Estimates, from a fitted model

Ni0.95Zn0.05F2: ML-estimated elastic constant C33 = 153 GPa